{"compound": "amorphous Si0.46Ge0.38Zn0.16O1.84", "method": "ML-r2SCAN", "remark": "a learned potential made the glass", "dielectric constant κ (static)": 5.55}
{"compound": "amorphous Na0.46Y0.42Si0.12O1.1", "method": "ML-r2SCAN", "remark": "a learned potential made the glass", "dielectric constant κ (static)": 12.2}
{"compound": "amorphous Si0.89H0.07Mo0.04 (density 2.346 g/cm³)", "method": "ML-r2SCAN", "remark": "a learned potential made the glass", "dielectric constant κ (static)": 17.2}
{"compound": "amorphous Si60Ni32Sr8 oxide", "method": "ML-r2SCAN", "remark": "a learned potential made the glass", "dielectric constant κ (static)": 6.31}
{"compound": "amorphous Si82N18 oxynitride with 15% N", "method": "ML-r2SCAN", "remark": "a learned potential made the glass", "dielectric constant κ (static)": 4.98}
{"compound": "amorphous S0.68Se0.24P0.08", "method": "ML-r2SCAN", "remark": "a learned potential made the glass", "dielectric constant κ (static)": 5.74}
{"compound": "amorphous Ge0.46P0.23S0.17Te0.14", "method": "ML-r2SCAN", "remark": "a learned potential made the glass", "dielectric constant κ (static)": 23.8}
{"compound": "amorphous Zr0.48Hf0.37Si0.15O2", "method": "ML-r2SCAN", "remark": "a learned potential made the glass", "dielectric constant κ (static)": 18.3}
{"compound": "amorphous Si0.57Ba0.2Al0.16La0.07O1.68", "method": "ML-r2SCAN", "remark": "a learned potential made the glass", "dielectric constant κ (static)": 8.2}
{"compound": "amorphous Ta0.79Al0.21O2.29", "method": "ML-r2SCAN", "remark": "a learned potential made the glass", "dielectric constant κ (static)": 15.2}
{"compound": "amorphous Mo66Ba34 oxide", "method": "ML-r2SCAN", "remark": "a learned potential made the glass", "dielectric constant κ (static)": 12.1}
{"compound": "amorphous Al0.6Nb0.25Hf0.11Ge0.04O1.82", "method": "ML-r2SCAN", "remark": "a learned potential made the glass", "dielectric constant κ (static)": 13.1}
{"compound": "amorphous Hf94Ge6 oxide", "method": "ML-r2SCAN", "remark": "a learned potential made the glass", "dielectric constant κ (static)": 18.4}
{"compound": "glassy Ta2O5-Al2O3-SiO2 (32 mol% Ta2O5 and 32 mol% Al2O3, balance SiO2)", "method": "ML-r2SCAN", "remark": "a learned potential made the glass", "dielectric constant κ (static)": 9.4}
{"compound": "amorphous barium zirconium aluminum oxynitride (Zr/(Ba+Zr+Al) = 0.32, Al/(Ba+Zr+Al) = 0.28, N/(N+O) = 0.25)", "method": "ML-r2SCAN", "remark": "a learned potential made the glass", "dielectric constant κ (static)": 15.7}
{"compound": "amorphous Mo73Pb27 oxynitride with 11% N", "method": "ML-r2SCAN", "remark": "a learned potential made the glass", "dielectric constant κ (static)": 17.2}